# Machine-learning estimates for possibly hypothetical materials (not calculations)

1. LaCuZrN2 (P4/nmm), (100) surface: ML-DFT-r2SCAN work function φ 2.6 eV
2. Fe(110) coating on Li<sub>2</sub>O(110): ML-r2SCAN+rVV10 (remark: this method failed a lab check) work of separation (WoS) 1.5 J/m²
3. SrZn<sub>3</sub>Ge<sub>2</sub>Te<sub>2</sub>N<sub>8</sub> (P3m1, #156): ML-DFT-r2SCAN electronic contribution to the dielectric constant 6.4
4. Sr<sub>5</sub>Sn<sub>5</sub>Ge<sub>8</sub> (P-6m2, #187): ML-r2SCAN+D4 predicted energy gap 0.0 eV
5. junction between KNbO<sub>3</sub> and Ca<sub>0.5</sub>Sr<sub>0.5</sub>ZrO<sub>3</sub> on a (001) SrZrO<sub>3</sub> substrate: an ML model of a dielectric-dependent hybrid + SOC (remark: this method failed a lab check) CBM of Sr<sub>0.5</sub>Ca<sub>0.5</sub>ZrO<sub>3</sub> relative to KNbO<sub>3</sub> 2.5 eV
6. amorphous Hf1O1.71P0.19 on 4H-SiC: ML-r2SCAN with hybrid band edges (remark: a learned potential made the glass; this method failed a lab check) ΔE<sub>c</sub> (Hf<sub>1</sub>O<sub>1.71</sub>P<sub>0.19</sub> minus 4H-SiC) 0.9 eV
7. amorphous Ge48Te28Se24: ML-r2SCAN+D3 (remark: a learned potential made the glass) formation energy 0.0 eV/atom
8. monolayer GaS on HfTe2: ML-r2SCAN+rVV10 unrelaxed work of adhesion 0.2 J/m²
9. PtSb contact on SiGe(110): ML-DFT-r2SCAN interfacial energy 0.2 J/m²
10. amorphous Al52Si48 oxynitride with 8% N: ML-DFT-HSE06 (remark: a learned potential made the glass) predicted energy gap including band tails 4.9 eV
11. RbZr2S3 (P-3m1): ML-DFT-r2SCAN heat of formation -1.7 eV/atom
12. AgNi(SO<sub>4</sub>)F·2H<sub>2</sub>O (P2<sub>1</sub>/m, #11): ML-DFT-HSE06 electronic contribution to the dielectric constant 2.7
13. SrSmAlO4 (Pm-3m): ML-DD-r2SCANH (remark: 4f levels left out) predicted energy gap 5.6 eV
14. Pm-3n Nb<sub>3</sub>Te(111)/P4mm BaTiO<sub>3</sub>(100) Schottky contact: ML-r2SCAN+rVV10 with HSE06 band edges (remark: this method failed a lab check) electron injection barrier 0.2 eV
15. (013) Sc<sub>7</sub>Cu<sub>4</sub>Sb<sub>4</sub>Pt surface (Amm2, #38): ML-r2SCAN+rVV10 work function φ 3.9 eV
16. CuPd(110) coating on LaPO<sub>4</sub>(010): ML-r2SCAN+rVV10 with HSE06 band edges electron injection barrier 4.0 eV
17. samarium orthoniobate (SmNbO<sub>4</sub>) (P2<sub>1</sub>/c, #14): ML-DFT-r2SCAN ε(0) 42
18. Cd contact on AlN(0001): ML-DFT-r2SCAN interfacial energy 1.8 J/m²
19. (130) LaFe<sub>4</sub>Ru<sub>2</sub> surface (Pnnm, #58): ML-DFT-r2SCAN work function φ 3.6 eV
20. Pmn21 Cu2MgSiSe4(010) on P3221 SiO2(10-10): ML-r2SCAN+rVV10 with HSE06 band edges VBM of Cu<sub>2</sub>MgSiSe<sub>4</sub> relative to SiO<sub>2</sub> 3.7 eV
21. MoSi<sub>2</sub> contact on AlGaN<sub>2</sub>(000-1): ML-r2SCAN with HSE06 band edges (remark: this method failed a lab check) electron injection barrier 0.8 eV
22. LaSe contact on 6H-SiC(000-1): ML-r2SCAN with HSE06 band edges (remark: this method failed a lab check) electron injection barrier 2.6 eV
23. Ba3PbS4 (I4/mmm), carriers: both: ML-HSE06 with spin-orbit coupling where it matters CBM effective mass 0.3 m_0
24. ScGe on InP(001): ML-r2SCAN with HSE06 band edges (remark: this method failed a lab check) electron injection barrier 0.2 eV